A fitted model's guesses for known or invented materials (not simulated directly)

ML-hybrid DFT (HSE06) run on CaHfGe2O7 [C2] finished: optical reflectivity at photon energies below E_g = 0.08